Formula; Symmetry; System; Functional; Remark; Result
tetragonal TiAl₃ (101) deposited on cubic BN (111)B; -; -; ML-r²SCAN+rVV10 with HSE06 band edges; this method failed a lab check; Ec − EF at the interface 3.29 eV
hexagonal S₂Se; #186; F replacing Se; ML-HSE06 hybrid DFT; further charges may be stable; E(+/0) - E_VBM 0.66 eV
ZrAg on β-Ga2O3(001); -; -; ML-r2SCAN meta-GGA; -; γ_int -3.25 J/m2
a-B₀.₆Ga₀.₄O₁.₅/WS₂ monolayer; -; -; ML-r²SCAN with hybrid band edges; "a learned potential made the glass; this method failed a lab check"; conduction band offset (barrier for electrons) 1.23 eV
tetragonal Ga₂SbAs; #115; C replacing Sb, optimal growth conditions for forming the defect; ML-r²SCAN+rVV10 with HSE06 band edges; further charges may be stable; defect formation energy with EF halfway between the VBM and CBM 1.58 eV
ZnAl6SiP8; P3m1; V on Si's site; ML-HSE06 hybrid DFT; further charges may be stable; acceptor ionization energy (0/-) 0.79 eV
tetragonal Sc₂YSr₆Sb₃O₁₈; #81; -; ML-r2SCAN meta-GGA; without LO-TO splitting; highest phonon wavenumber at q = 0 (without LO–TO splitting) 777 1/cm
monoclinic AlGaO₃; #12; P replacing O; ML-HSE06 hybrid DFT; further charges may be stable; E(+/0) - E_VBM 2.82 eV
monoclinic ZnMg₆Ba₂; #12; -; ML-HSE06 hybrid DFT; -; predicted band gap Eg 0.00 eV
CdS0.0625Se0.625Te0.3125/AlAs0.1875Sb0.8125 on InAs(110); -; -; ML-HSE06 + spin-orbit coupling; this method failed a lab check; band offset CBM(AlAs₀.₁₈₇₅Sb₀.₈₁₂₅) − CBM(CdS₀.₀₆₂₅Se₀.₆₂₅Te₀.₃₁₂₅) 1.07 eV
C13H18N2O3Ge; P-1; -; ML-r²SCAN+rVV10; -; electron effective mass m* 6.6 m0
monoclinic ScZr₁₀CN₅; #4; -; ML-r2SCAN meta-GGA; -; ΔEf -1.32 eV atom⁻¹
orthorhombic Li₇BH₁₃Au₃; #64; -; ML-HSE06 hybrid DFT; -; predicted band gap Eg 2.21 eV
P42/mnm NiF2(100) on Pca21 ZrO2(110), fit 2; -; -; ML-r²SCAN+rVV10; this method failed a lab check; interface separation energy 1.52 J/m2
monoclinic Bi₂In₂LiCs₅N₂; #5; (111̄) surface plane; ML-r²SCAN+rVV10; -; VBM depth below vacuum 2.32 eV
crystalline Ta3MoN4 on amorphous HfO2 with 2 O/nm² between them; -; -; ML-r2SCAN meta-GGA; "a learned potential made the glass; this method failed a lab check"; effective metal work function 5.09 eV
ZrGe2O6; C2/c; (110) surface; ML-r2SCAN meta-GGA; -; VBM depth below vacuum 7.80 eV
monoclinic AlAu₃Mn₂; #10; Al diffusing interstitially, path: the easiest; ML-r²SCAN on a learned potential's paths; -; migration barrier 0.46 eV
rhombohedral AlInMgS₄; #160; -; ML-r²SCAN and r²SCAN+rVV10; -; total (electronic + ionic) dielectric constant 8.5
triclinic UGaRbTe₃; #2; -; ML-r²SCAN+rVV10; -; predicted band gap Eg 0.39 eV
C5HF4N; C2/c; -; ML-r²SCAN+rVV10 and HSE06; -; total (electronic + ionic) dielectric constant 3.62
trigonal Rb₂PtC₂ (112̄0) on top of tetragonal SrHCl (001); -; -; ML-r²SCAN+rVV10 with HSE06 band edges; -; band offset VBM(Rb₂PtC₂) − VBM(SrHCl) 3.57 eV
rhombohedral Sb; #166; Ga in dilute solid solution; ML-r²SCAN+rVV10; -; dissolution energy from the elemental solute 0.24 eV
monoclinic GaZn₁₁Zr; #12; neutral Zn vacancy, Zn-rich limit; ML-r2SCAN meta-GGA; -; E_f 0.33 eV
LiPrO2; P21/c; Li on Pr's site, in the growth that favours it most; ML-r²SCAN with HSE06 band edges; further charges may be stable; defect formation energy with EF halfway between the VBM and CBM 0.35 eV
tetragonal AgCa₄O₅; #87; -; ML-DFT (PBEsol); -; ΔEf -2.41 eV atom⁻¹
cubic Pd (111) deposited on tetragonal ZrSiO₄ (110); -; -; ML-r²SCAN+rVV10 with HSE06 band edges; this method failed a lab check; Ec − EF at the interface 2.43 eV
crystalline Ti3Mg on amorphous Al2O3 with 2 O/nm² between them; -; -; ML-r2SCAN meta-GGA; a learned potential made the glass; ideal work of separation with unrelaxed surfaces 3.41 J/m2
monoclinic BaZn₂As₂O₈; #14; -; ML-r2SCAN meta-GGA; -; modulus of rigidity (G) 19.8 GPa
trigonal CoSrRbF₆; #149; -; ML-r2SCAN meta-GGA; -; electron effective mass m* 39 m0
ScPt on InAlAs2(001); -; -; ML-r²SCAN with HSE06 band edges; this method failed a lab check; Ec − EF at the interface 0.36 eV
LaRuO4F; C2/m; -; ML-r²SCAN+U; -; modulus of rigidity (G) 13.9 GPa